Estimated by a model fitted to DFT

According to surrogate hybrid DFT (HSE06), a defect pair of a hafnium vacancy defect and a sodium substitutional on hafnium (Vac_{Hf}–Na_{Hf}) in ferroelectric orthorhombic hafnium oxide has a pair binding energy (neutral defects, > 0 is attractive) of 1.53 eV.